# Output of a DFT surrogate (not calculations)

[ML-r2SCAN] Pt₅RhTe₁₂ [C2/m], neutral platinum vacancy, Pt-rich: defect formation energy = 2.4 eV
[ML-r2SCAN] La₃Sc₂AlO₉ [P3̄c1], neutral oxygen vacancy, O-rich: defect formation energy = 6.8 eV
[ML-r2SCAN+U] Sr₁₂MnPd₃W₂O₂₄ [P1̄], neutral strontium vacancy, Sr-rich: defect formation energy = 6.3 eV
[ML-r2SCAN] Hf₂V₂O₉ [Cmce], neutral vanadium vacancy, V-rich: defect formation energy = 12.8 eV
[ML-r2SCAN+rVV10] FrNa2Cu3P2 [R-3m], neutral Fr vacancy, Fr-rich: defect formation energy = 1.8 eV
[ML-r2SCAN] Ge₂N [P6₃/mmc], neutral germanium vacancy, Ge-rich: defect formation energy = 0.4 eV
[ML-r2SCAN+rVV10] AlCu₇Sb₄S₈ [Amm2], neutral sulfur vacancy, S-rich: defect formation energy = 2.2 eV
[ML-r2SCAN] ScZn₇ [Fm3̄m], neutral scandium vacancy, Sc-rich: defect formation energy = 1.6 eV
[ML-r2SCAN+U] Sr₃ZrTi₂O₉ [Pmm2], neutral oxygen vacancy, O-rich: defect formation energy = 5.4 eV
[ML-r2SCAN] HfAl₂ [Cmmm], neutral hafnium vacancy, Hf-rich: defect formation energy = 2.6 eV
[ML-r2SCAN] Ir3Si2 [P-3m1], neutral Si vacancy, Si-rich: defect formation energy = 3.9 eV
[ML-r2SCAN+rVV10] AgHoTe₂ [P3̄m1], neutral silver vacancy, Ag-rich: defect formation energy = 0.0 eV